Output of a DFT surrogate

With ML-r2SCAN, we obtain for cubic La4CoNi2O10 (Pm-3m, cubic) a compression modulus of 179 GPa.
With ML-r²SCAN+U and HSE06, we obtain for LiCrF6 (Pna21) an electronic contribution to the dielectric constant of 2.5.
With ML-HSE06 + spin-orbit coupling, we obtain for GaSb/InAs0.1875P0.8125 on AlSb(001) (remark: this method failed a lab check) a valence band discontinuity ΔE_v (positive if higher in the first layer) of 0.7 eV.
Calculations on the interface between Sc3Mg and SiO2 with ML-r2SCAN (remark: a learned potential made the glass) yield a work of separation with slabs frozen at the interface geometry of 3.0 J/m².
With ML-r²SCAN+rVV10, we obtain for amorphous Ga49H51 at 1.720 g/cm³ (remark: a learned potential made the glass) a formation energy per atom of 0.1 eV/atom.
With ML-r²SCAN+rVV10 with HSE06 band edges, we obtain for an Ir(100) contact on KBr(100) (remark: this method failed a lab check) an electron injection barrier of 2.1 eV.
With ML-r²SCAN+rVV10 with HSE06 band edges, we obtain for a Cr2AlC(0001) contact on ZnSe(111)A (remark: this method failed a lab check) an electron injection barrier of 0.8 eV.
With ML-r²SCAN+rVV10 with HSE06 band edges, we obtain for BeTe(110) covered by Ca3PN(100) a valence band discontinuity ΔE_v (positive if higher in the film) of 1.0 eV.
Calculations on triclinic Na2Zr12O25 (P1, triclinic) with ML-HSE06 yield an electronic contribution to the dielectric constant of 4.0.
With ML-r2SCAN, we obtain for tetragonal ZrZnGa2 (I4/mmm, tetragonal) a shear elastic modulus of 69 GPa.
With ML-HSE06 + spin-orbit coupling, we obtain for the interface of In0.1875Al0.75Ga0.0625P with GaSb0.1875As0.8125, (001) orientation, at the in-plane lattice constant of In0.0625Ga0.9375As (remark: this method failed a lab check) a conduction band discontinuity ΔE_c (positive if higher in the second layer) of 0.1 eV.
With ML-PBEsol, we obtain for cubic Nb4Pt4Y3Ga (P-43m, cubic) a shear elastic modulus of 54 GPa.
Calculations on the (101) surface of ThWGe2 (Pnma) with ML-r²SCAN+rVV10 yield a vacuum work function of 3.5 eV.
Calculations on orthorhombic HfO(C2O4) (Pnma, orthorhombic) with ML-r²SCAN+rVV10 yield an electron effective mass of 1.9 m₀.
Calculations on an YZn(110) contact on TiO2(101) (P42/mnm) with ML-r²SCAN+rVV10 with HSE06 band edges (remark: this method failed a lab check) yield an electron injection barrier of 0.4 eV.
Calculations on MnB on ZnTe(001) with ML-r2SCAN yield an interfacial energy γ of 2.7 J/m².